# Predictions of a model fitted to DFT (not simulated directly)

[ML-r²SCAN+rVV10] Sn0.43La0.28Te0.29Ox glass (remark: a learned potential made the glass): Young's modulus = 75 GPa
[ML-r²SCAN+rVV10] amorphous Si42B38Zr20 oxide (remark: a learned potential made the glass): Young's modulus = 54 GPa
[ML-r²SCAN+rVV10] B–C glass (38 at.% B and 62 at.% C, ρ = 2.691 g/cm³) (remark: a learned potential made the glass): Young's modulus = 413 GPa
[ML-r²SCAN+rVV10] Si0.72B0.13Ga0.08Zr0.07Ox glass (remark: a learned potential made the glass): Young's modulus = 58 GPa
[ML-r²SCAN+rVV10] amorphous Sn51In29Al20 oxide (remark: a learned potential made the glass): Young's modulus = 128 GPa
[ML-r²SCAN+rVV10] Ni–Si–N–H glass (45 at.% Ni, 38 at.% Si, 11 at.% N and 6 at.% H, ρ = 2.891 g/cm³) (remark: a learned potential made the glass): Young's modulus = 209 GPa
[ML-r²SCAN+rVV10] amorphous Ni62Mg27Ti11 oxide (remark: a learned potential made the glass): Young's modulus = 114 GPa
[ML-r2SCAN meta-GGA] amorphous Fe58B27La15 (remark: a learned potential made the glass; the modulus is about 15% above a fully relaxed glass's): Young's modulus = 101 GPa